A fitted model's guesses

tetragonal CaAs2S2F4 (I4/mmm, #139), (411) facet by ML-r2SCAN => ionisation energy 5.65 eV
orthorhombic ZnCuPt2O6 (Cmmm, #65), (110) facet, from the bulk band edges by ML-HSE06 => ionisation energy 6.48 eV
tetragonal Al3Co3AgPd3 (I4mm, #107) by ML-r2SCAN => B_0 158 GPa
LaN (Fm-3m), (110) surface by ML-r2SCAN+rVV10 => surface energy 1.17 J m-2